Approximate values: calculated results with some random noise added.

Note on Ni-vacancy-assisted migration of Ni-site Ru in nickel (Fm-3m, No. 225, fcc): diffusion activation energy with approximate r²SCAN is 2.34 eV.
Note on monolayer SrFI stacked on monolayer MoSi2N4: conduction band lineup (SrFI measured from MoSi2N4) with approximate r2SCAN+rVV10 with HSE06 band edges is about 2.03 eV.
Checked the approximate r²SCAN grain-boundary segregation free energy ΔG_seg for F in the Au matrix (T = 600 K) and got about -0.43 eV.
Approximate HSE | the (Sc_Hf + Ca_Hf) complex in baddeleyite-type hafnium oxide (remark: the host may rearrange around Ca_Hf–Sc_Hf(0); the host may rearrange around Ca_Hf–Sc_Hf(-1)) | transition level ε(0/-1) measured down from the CBM | about 4.2 eV
What does approximate r2SCAN (VASP, relaxed) give for the impurity segregation energy from the bulk of substitutional Se on Si site 3 (4 Ti, 1 Ge and 1 Si neighbors) in plane 1 of the amorphous Ti0.50(Si,Ge)0.50/Si0.5Ge0.5 interface (sample 10)? about -2.0 eV.
The predicted binding energy E_b (F_i[-1] + F_i[0] ⇌ (F_i–F_i)[-1], isolated defects minus complex) for the (F_i + F_i) complex in calcium fluoride (Fm-3m, No. 225), using approximate HSE, is about 0.0 eV.
We consider the (N_O + Ge_Y) complex in cubic yttrium oxide, for which the approximate HSE transition level ε(+4/+3) measured from the VBM is 1.47 eV.
The approximate r2SCAN+rVV10 with HSE06 band edges data give the valence band lineup (In2Se3-tet measured from SbI3) for monolayer SbI3 stacked on monolayer In2Se3-tet (remark: this method failed a lab check: barrier for holes) as about 1.4 eV.
[approximate HSE] The binding energy E_b (neutral defects, isolated defects minus complex) for the (N_Ge + Al_Ge) complex in diamond-cubic germanium is 1.5 eV.
According to approximate PBE0, the binding energy E_b (La_Zr[0] + Y_Zr[0] ⇌ (La_Zr–Y_Zr)[0], isolated defects minus complex) for the (Y_Zr + La_Zr) complex in zircon-type ZrSiO4 equals -0.07 eV.
